Surrogate-model predictions

FePt(100) [P4/mmm] on Ru<sub>2</sub>Si(010) [Pnma] was studied in estimated r2SCAN+rVV10, where its interfacial work of separation equals 4.3 J m-2.
Within estimated r2SCAN+rVV10, Ti(10-10) [P6<sub>3</sub>/mmc] on GeSe(100) [Pnma] (remark: this method failed a lab check: work of separation) is found to have an interfacial work of separation of 2.89 J m-2.
Within estimated r2SCAN+rVV10, TiSi<sub>2</sub>(111) [Fddd] on ZnAs(010) [Pbca] (remark: this method failed a lab check: work of separation) is found to have an interfacial work of separation of 1.34 J m-2.
BaO<sub>2</sub>(001) [I4/mmm] on CaZnF<sub>4</sub>(001) [I4<sub>1</sub>/a] was studied in estimated r2SCAN+rVV10, where its interfacial work of separation equals 0.74 J m-2.
Hf(0001) on Ca-ended CaZrO3(010) (orthorhombic perovskite structure) was studied in estimated r2SCAN+rVV10 (remark: this method failed a lab check: a work of adhesion's change between two substrates), where its interfacial work of separation equals 1.78 J m-2.
Within estimated r2SCAN+rVV10, TiRe(111) [Pm-3m] on CaMg<sub>2</sub>As<sub>2</sub>(0001) [P-3m1] (remark: this method failed a lab check: work of separation) is found to have an interfacial work of separation of 2.98 J m-2.
Within estimated r2SCAN+rVV10, Mg(10-11) [P6<sub>3</sub>/mmc] on VTc(110) [Pm-3m] is found to have an interfacial work of separation of 2.77 J m-2.
Within estimated r2SCAN+rVV10, LaNi<sub>2</sub>(100) [Fd-3m] on HfO<sub>2</sub>(100) [Pca2<sub>1</sub>] (remark: this method failed a lab check: work of separation) is found to have an interfacial work of separation of 1.97 J m-2.